Approximate values: calculated results with some random noise added.

For reference, the approximate r2SCAN grain boundary segregation energy per defect for the second configuration of the Σ9(114) grain boundary in tungsten with silicon substituted at the large-volume site is -0.1 eV.
Checked the approximate r2SCAN binding energy Eb ((H_{i}-O_{i})• formed from H_{i}• + O_{i}×, positive if bound) for interstitial H next to interstitial O in HfZrO4 (Pc, an ordered alloy) and got about -0.22 eV.
Using approximate r2SCAN, we find that the segregation energy from bulk Ge for a substitutional Be impurity (Ge or Si site) at the Ge-on-Si(110) interface (0.8·10¹⁴ at./cm²) is about 0.15 eV.
Note on a film of crystalline ZrN on a-HfSiO4 (remark: a learned potential made the glass): ideal work of separation with unrelaxed surfaces with approximate r2SCAN is 1.20 J/m^2.
Approximate r²SCAN (VASP, relaxed) segregation energy relative to the bulk for substitutional As on Si site 11 (5 Ti and 2 Si neighbors) in the film of the amorphous Ti0.50Si0.50/Si contact (sample 6): about 0.22 eV.
Applied to the aluminum dopant replacing silicon at site 1 of atomic plane 4 (coordinated by 4 Si) at the interface between silicon and amorphous Mo0.33Si0.67, sample 3, approximate r²SCAN (VASP, relaxed, force limit: 0.01) gives the segregation energy relative to the bulk as 0.06 eV.
Within the approximate r2SCAN approximation, the ideal work of separation with unrelaxed surfaces for a film of AgAl on a-Al2O3 (remark: a learned potential made the glass) takes the value 0.98 J/m^2.
If you need the metastable transition level ε(0/−) measured down from the CBM for Ge on Ga's site next to a vacancy of Ga in β-Ga2O3 (C2/m), approximate HSE06 gives 2.5 eV.
Checked the approximate HSE06 highest transition state energy for dopant hopping for V_{Ga}-mediated Sc_{Ga} diffusion in zinc-blende GaAs (3- charge state) and got 1.14 eV.
The value we adopt for the approximate r2SCAN valence band offset ΔEv (positive if lower in In0.5Ga0.5P) of the In0.5Al0.5P/In0.5Ga0.5P(001) heterojunction is about -0.24 eV.
Within approximate r²SCAN+rVV10, the work of separation without relaxation for GeSe monolayer on an Au(111) electrode comes to about 1.16 J/m^2.
Here the migration barrier within the (0 0 1) plane for Zn_{i} diffusion in bulk 2H-MoS2 (2+ charge state) is given by approximate r2SCAN as 0.44 eV.
